# Properties predicted by machine learning for possibly hypothetical materials (not simulated directly)

Compound	Symmetry	System	Method	Remark	ε(0/-) − Ev [eV]
orthorhombic germanium disulphide (GeS2)	Fdd2	point defect Al_Ge	ML-DFT-HSE06	further charges may be stable	0.8